At the ML-r²SCAN level, Ca2Ag2Au (Immm) shows a cohesive energy Ec including the spin-orbit interaction of 3.18 eV/atom.